Machine-learning estimates (not first-principles results).

* melt-quenched amorphous GaInTe (atomic ratio Ga:In:Te = 30:13:57): ML-r²SCAN+rVV10 (remark: a learned potential made the glass) gravimetric density 5.48 g/cm^3
* melt-quenched amorphous Ta23.4Si3.6Al3O70.1: ML-r²SCAN+rVV10 (remark: a learned potential made the glass) gravimetric density 6.53 g/cm^3
* melt-quenched amorphous Ta–Ti–Nb–Zr–O (17.6 at.% Ta, 7.5 at.% Ti, 3.3 at.% Nb, 1.5 at.% Zr and 70.1 at.% O): ML-r²SCAN+rVV10 (remark: a learned potential made the glass) gravimetric density 6.38 g/cm^3
* melt-quenched amorphous Si–Ca–O–N (31.6 at.% Si, 10 at.% Ca, 29.2 at.% O and 29.2 at.% N): ML-r²SCAN+rVV10 (remark: a learned potential made the glass) gravimetric density 2.82 g/cm^3
* melt-quenched amorphous Zn37.3Sr9.8Si2O51: ML-r²SCAN+rVV10 (remark: a learned potential made the glass) gravimetric density 5.14 g/cm^3
* melt-quenched amorphous Hf–Mg–Ti–Si–O (19.8 at.% Hf, 9.9 at.% Mg, 5.5 at.% Ti, 1.5 at.% Si and 63.4 at.% O): ML-r²SCAN+rVV10 (remark: a learned potential made the glass) gravimetric density 7.11 g/cm^3
* amorphous Ge15Sb15Si14Se56: ML-r²SCAN+rVV10 (remark: a learned potential made the glass) gravimetric density 4.33 g/cm^3
* melt-quenched amorphous GePTeSe (atomic ratio Ge:P:Te:Se = 16:28:20:36): ML-r²SCAN+rVV10 (remark: a learned potential made the glass) gravimetric density 4.23 g/cm^3
* amorphous Li58W42: ML-r²SCAN (remark: a learned potential made the glass) gravimetric density 7.76 g/cm^3
* melt-quenched amorphous Ta–Zn–Ge–Al–O (19.5 at.% Ta, 8.3 at.% Zn, 3.6 at.% Ge, 1.7 at.% Al and 66.9 at.% O): ML-r²SCAN+rVV10 (remark: a learned potential made the glass) gravimetric density 6.87 g/cm^3
* melt-quenched amorphous InSnAsSe (atomic ratio In:Sn:As:Se = 28:4:23:45): ML-r²SCAN+rVV10 (remark: a learned potential made the glass) gravimetric density 5.43 g/cm^3
* a-Sb₀.₅Te₀.₃₆Si₀.₁₄: ML-r²SCAN+rVV10 (remark: a learned potential made the glass) gravimetric density 5.52 g/cm^3
* amorphous Zr54Fe28Ge13Ti5 oxide: ML-r²SCAN+rVV10 (remark: a learned potential made the glass) gravimetric density 5.19 g/cm^3
* melt-quenched amorphous Ge–Ga–In–O (23.3 at.% Ge, 7.4 at.% Ga, 4.6 at.% In and 64.7 at.% O): ML-r²SCAN+rVV10 (remark: a learned potential made the glass) gravimetric density 4.56 g/cm^3
* melt-quenched amorphous Si–B–O–N (32.6 at.% Si, 4 at.% B, 47.5 at.% O and 15.8 at.% N): ML-r²SCAN+rVV10 (remark: a learned potential made the glass) gravimetric density 2.38 g/cm^3
* melt-quenched amorphous Sn–Zn–W–O (25.3 at.% Sn, 5.8 at.% Zn, 3.1 at.% W and 65.8 at.% O): ML-r²SCAN+rVV10 (remark: a learned potential made the glass) gravimetric density 6.52 g/cm^3
* melt-quenched amorphous Al–La–Zr–O (25.6 at.% Al, 7.4 at.% La, 5.8 at.% Zr and 61.2 at.% O): ML-r²SCAN+rVV10 (remark: a learned potential made the glass) gravimetric density 4.31 g/cm^3
* melt-quenched amorphous GeAsSbTe (atomic ratio Ge:As:Sb:Te = 27:33:4:36): ML-r²SCAN+rVV10 (remark: a learned potential made the glass) gravimetric density 5.29 g/cm^3
* melt-quenched amorphous SiSb (atomic ratio Si:Sb = 81:19): ML-r²SCAN+rVV10 (remark: a learned potential made the glass) gravimetric density 3.91 g/cm^3
* melt-quenched amorphous Al–B–Si–O (23.8 at.% Al, 14.3 at.% B, 1.6 at.% Si and 60.3 at.% O): ML-r²SCAN+rVV10 (remark: a learned potential made the glass) gravimetric density 2.70 g/cm^3
* a-ZrSiTiOx (Zr:Si:Ti = 40:31:29): ML-r²SCAN+rVV10 (remark: a learned potential made the glass) gravimetric density 3.98 g/cm^3
* melt-quenched amorphous Ge–Si–In–O (15.3 at.% Ge, 11.4 at.% Si, 8 at.% In and 65.3 at.% O): ML-r²SCAN+rVV10 (remark: a learned potential made the glass) gravimetric density 3.97 g/cm^3
* melt-quenched amorphous GaTeSe (atomic ratio Ga:Te:Se = 6:40:54): ML-r²SCAN+rVV10 (remark: a learned potential made the glass) gravimetric density 5.03 g/cm^3
* melt-quenched amorphous SnGeAsTe (atomic ratio Sn:Ge:As:Te = 8:59:4:29): ML-r²SCAN+rVV10 (remark: a learned potential made the glass) gravimetric density 5.54 g/cm^3
* melt-quenched amorphous GeSiTe (atomic ratio Ge:Si:Te = 15:49:36): ML-r²SCAN+rVV10 (remark: a learned potential made the glass) gravimetric density 4.18 g/cm^3
* a-FeCoAlK (atomic ratio Fe:Co:Al:K = 68:19:7:6): ML-r²SCAN (remark: a learned potential made the glass) gravimetric density 6.72 g/cm^3
* melt-quenched amorphous W21Sc3.7Ta1.9O73.4: ML-r²SCAN+rVV10 (remark: a learned potential made the glass) gravimetric density 5.39 g/cm^3
* a-FeCuZr (atomic ratio Fe:Cu:Zr = 75:15:10): ML-r²SCAN (remark: a learned potential made the glass) gravimetric density 7.69 g/cm^3
* melt-quenched amorphous Si–P–B–O (17.7 at.% Si, 9.2 at.% P, 5.9 at.% B and 67.2 at.% O): ML-r²SCAN+rVV10 (remark: a learned potential made the glass) gravimetric density 2.27 g/cm^3
* amorphous B79Y11Ca10 oxide: ML-r²SCAN+rVV10 (remark: a learned potential made the glass) gravimetric density 2.66 g/cm^3
* amorphous Ti72Ni28 oxide: ML-r²SCAN+rVV10 (remark: a learned potential made the glass) gravimetric density 4.26 g/cm^3
* amorphous Mg51Si49 oxynitride with 46% N: ML-r²SCAN+rVV10 (remark: a learned potential made the glass) gravimetric density 2.89 g/cm^3